Learned estimates of DFT results for known or invented materials (not simulated directly)

Sr8As5Te [I-4, #82] by ML-r2SCAN+rVV10 → bulk modulus B 42 GPa
ErKS2 (11-20) surface [R-3m, #166], from the bulk band edges by ML-r2SCAN+rVV10 (remark: 4f levels left out) → EA 2.3 eV
Cs2TiTl2Ag4SnTe8 [P-1] by ML-r²SCAN → non-SOC r2SCAN band gap 1.0 eV
ScIrCuGe2 [I-4m2] by ML-r²SCAN → Debye sound velocity vD 2.2 km/s
MgSb2H4F16 [P-1, #2] by ML-r2SCAN+rVV10 → electron DOS effective mass 0.9 mₑ
Pt2Ni3Rh2 [C2/m, #12] by ML-r²SCAN → degree of spin polarization of the current 17 %
CrMgCuTe3 [C2/m, #12] by ML-r²SCAN → net spin moment 0.08 μB per atom
Y2GdH2I2Cl5 [R3m, #160] by ML-r2SCAN+rVV10 shifted to the HSE06 gap → birefringence (λ = 589 nm) 0.07
Ca2IrZn [R3m] by ML-r2SCAN+rVV10 → estimated SOC-corrected band gap 0.0 eV
Ga9AgMn2 [P4/mmm, #123] by ML-r²SCAN → resistivity × MFP along the best axis 14 ×10⁻¹⁶ Ω m²
In12NaCs3S20 [P63cm, #185] by ML-r2SCAN with spin–orbit coupling → linear-in-k valence-band spin-splitting parameter 0.049 eV Å
Sn3Mo4AsN4 [P-4] by ML-r²SCAN → Im ε_inter at ħω = 1 eV 24
Pd6VAs4 [P-6m2, #187] by ML-r²SCAN → DOS at the Fermi level 0.42 per eV per atom
Nb7BiO19 [P-6c2, #188], evaluated at temperature T = 300 K by ML-r²SCAN → volumetric specific heat at constant volume 2.5 MJ/(m³ K)
In3Ag4MgSr2 [P-4m2, #115] by ML-r²SCAN → Im ε_inter at ħω = 5 eV 4.0
Co2CrMn3Si12 [P4/mmm, #123] by ML-r²SCAN → Fermi-surface rms average of vF 2.7 ×10⁵ m/s
NbO3 [P63/mcm, #193], evaluated at temperature T = 300 K by ML-r2SCAN+U+rVV10 → median lifetime of heat-carrying phonons 2.6 ps
a-In0.59Zn0.21Ga0.2O1.395 by ML-r2SCAN+rVV10 (remark: a learned potential made the glass) → mean number of nearest neighbours around a cation 5.1
La3P2Se [Immm] by ML-r2SCAN+rVV10 → ρ0 × λ 25 ×10⁻¹⁶ Ω m²
PtPd7C4 [Pmma, #51] by ML-r²SCAN → ħω_p (intraband, unscreened) 4.0 eV
Cd9Zn2Cs21I39Cl4 [P3, #143] by ML-r2SCAN+rVV10 → electron DOS effective mass 0.4 mₑ
Ir9La2Si6 [P6/mmm, #191] by ML-r²SCAN → luminous transmittance T_lum for a 10 nm thin film 27 %
Hf16Sn2Pd2S9 [I4/m] by ML-r2SCAN+rVV10 → absorption cross section per unit volume of a small sphere in water from 400 to 700 nm 18 μm²/μm³
Ni4CdFr5F15 [P63/mmc, #194] by ML-r2SCAN+U → electron effective mass along [001] 11 mₑ